A fitted model's guesses.

We ran ML-r2SCAN+rVV10 on the interface between Os(0001) and Pb-terminated PbTiO3(100) (tetragonal perovskite type) (remark: this method failed a lab check) and found that its ideal work of separation (W_sep) is 1.0 J m-2.

When Ba4Pd2Au (P-62m) is calculated with ML-r2SCAN, the enthalpy of formation is -0.6 eV atom⁻¹.